To the reader: each result here is what a machine-learned model estimates the named functional would give, not a calculation or measurement. Some random noise has been added.

Property: neutral complex binding energy; system: W occupying one Si site directly beside Cd at a site normally held by Si in silicon; ML-HSE06 value: 0.3 eV.
Entry for the Au interstitial at the amorphous Ga0.7La0.3O1.5/Si(001) interface (remark: an idealized interface; a learned potential made the glass): ML-r2SCAN best-site segregation energy = -1.62 eV.
Within ML-r2SCAN, the interface segregation energy for interstitial B at the junction of NbS and Si(001) (remark: an idealized interface) comes to -3.2 eV.
With the ML-r2SCAN functional, the interface segregation energy (lowest-energy interface site minus semiconductor bulk site) for a single Te atom replacing Ge placed at the amorphous Zr0.8Sc0.2O1.9-on-Ge(001) interface (remark: an idealized interface; a learned potential made the glass) works out to -1.9 eV.
